ML-r2SCAN meta-GGA gives NaLiTiO3 in C2/c a bulk elastic modulus of 84 GPa.
ML-r2SCAN meta-GGA gives CsH3P2O6 in P-1 (remark: without LO-TO splitting) a top zone-centre optical mode of 2918 cm⁻¹.
ML-r2SCAN meta-GGA gives ZrInGaSn in Pmmm a ħω_p of 6.1 eV.
ML-r2SCAN+rVV10 predicts that Al4Si3Ge2S9 in P4mm has a mh of 0.6 mₑ.
ML-r2SCAN+rVV10 predicts that a CuZn (110)/molybdenum trioxide (100) stack (remark: this method failed a lab check) has an interfacial work of separation of 0.8 J/m^2.
ML-r2SCAN and r2SCAN+rVV10 predicts that CsRbAg4I3Br3 in Cmcm has an optical dielectric constant of 3.9.
ML-r2SCAN meta-GGA predicts that Y2Si in Pnma (remark: without LO-TO splitting) has a top zone-centre optical mode of 263 cm⁻¹.
ML-r2SCAN meta-GGA gives Pt2Ga3 on aluminum nitride (000-1) a γ_int of 1.8 J/m^2.
ML-r2SCAN meta-GGA predicts that Gd24BiGa7O48 in Cm has a mh of 8 mₑ.
ML-r2SCAN+rVV10 predicts that LaNiSn3 in Cmmm has a heat of formation of -0.6 eV atom⁻¹.
ML-r2SCAN+rVV10 with HSE06 band edges gives the S vacancy in MgHg3S4 in P-43m (optimal growth conditions for forming the defect) (remark: further charges may be stable) a defect formation energy E^f for a mid-gap Fermi level of 0.9 eV.
ML-HSE06 hybrid DFT predicts that F replacing O in beta-BiNbO4 (remark: further charges may be stable) has a (0/+) CTL above the VBM of 3.3 eV.
an ML model of the study of adsorption in HSE06+D4 (starting from r2SCAN's structures) gives the (10-12) surface of Mg2B3C3 in P63/mcm an O adsorption energy (HSE06+D4) of -1.5 eV.
ML-r2SCAN with HSE06 band edges gives Ag3Sb on InGaP2 (001) (remark: this method failed a lab check) a ΦBn of 1.0 eV.
ML-r2SCAN meta-GGA predicts that N3NbZn2C2 in P3m1 has a bulk elastic modulus of 165 GPa.
ML-r2SCAN meta-GGA gives Ir and Ru on each other's sites in Ca2RuIrS6 in C2/m (charge: 0) an energy required to interchange two atoms on nearby lattice sites of -0.1 eV.
ML-r2SCAN with HSE06 band edges predicts that Zn vacancy in Gd3Zn10In2SiAs13 in R3m (remark: further charges may be stable) has a (−/0) CTL above the VBM of 0.0 eV.
ML-r2SCAN meta-GGA gives Ga8SbAs7 in F-43m a κL (avg., isotopically pure, 300 K, r2SCAN-BTE) of 30 W/m-K.
ML-r2SCAN+rVV10, quasi-harmonic to first order predicts that Zr2InSb3 in P-4m2 has a direction-averaged linear expansion coefficient αL(300 K) computed with the r2SCAN functional of 11 10⁻⁶/K.
ML-r2SCAN with HSE06's shift predicts that a-In0.1As0.14Te0.76 (remark: a learned potential made the glass; this method failed a lab check) has an estimated Tauc-plot optical bandgap of 0.7 eV.
ML-B3LYP predicts that Al7CuIr2Se14 in C2 has an optical dielectric constant of 6.8.
ML-r2SCAN meta-GGA gives LuInN2 in P3m1 a κL (avg., isotopically pure, 300 K, r2SCAN-BTE) of 21 W/m-K.
ML-r2SCAN+U predicts that Li3Ta2V8AsO24 in Pmm2 has a bulk elastic modulus of 93 GPa.
ML-r2SCAN+rVV10 gives a-Nb0.6Si0.25Bi0.15O2.225 (remark: a learned potential made the glass) an E of 60 GPa.